Approximate values from a learned model (not calculations):

[ML-DFT-r2SCAN] InZn9Au2 (R3m): predicted electronic band gap = 0.00 eV